| Formula | Theory | Free energy change per solute atom on segregation from the bulk to grain boundaries [eV] |
|---|---|---|
| Cd in Pt at 500 K | ML-r²SCAN | -0.22 |
| Au impurity in Cu at T = 400 K | ML-r²SCAN | -0.34 |
| Ga impurity in Au at T = 900 K | ML-r²SCAN | -0.29 |
| Ta impurity in W at T = 600 K | ML-r²SCAN | -0.22 |